Learned estimates of DFT results (not calculations)

compound & space group & system & method & formation energy [eV] \\
\hline
ScMoC$_{2}$ & R-3m & neutral scandium vacancy, Sc-rich limit & ML-r²SCAN & 5.10 \\